Estimated by a model fitted to DFT

Q: What does estimated r2SCAN+rVV10 give for the ZnGeAs₂(100)/InS(100) interface?
A: The work of separation per unit area is 0.3 J m⁻².

Task: estimate the estimated r2SCAN+rVV10 result for the Cu₆Sn₅(001)/LaCu₂(101̄1) interface.
Answer: work of separation per unit area 2.3 J m⁻²

Q: What does estimated r2SCAN+rVV10 give for the Cu(111)/CaMoO₄(001) interface (remark: this method failed a lab check: work of separation)?
A: The work of separation per unit area is 0.6 J m⁻².

Task: estimate the estimated r2SCAN+rVV10 result for the LaMg₃(110)/VTc(110) interface.
Answer: work of separation per unit area 3 J m⁻²

Q: What does estimated r2SCAN+rVV10 give for R-3m NaInSe2(01-12) on P-3m1 SrMg2Sb2(0001)?
A: The work of separation per unit area is 0.5 J m⁻².

Task: estimate the estimated r2SCAN+rVV10 result for Ce(001) on top of matlockite-structured LaOBr(001) (remark: this method failed a lab check: a work of adhesion's change between two substrates).
Answer: interface separation energy 0.7 J m⁻²

Task: estimate the estimated r2SCAN+rVV10 result for Immm Rb2PtS2(001) on Pnma Ca2Si(001).
Answer: work of separation per unit area 0.5 J m⁻²

Q: What does estimated r2SCAN+rVV10 give for the BeSe(111)A/InN(0001)B interface?
A: The work of separation per unit area is 3.7 J m⁻².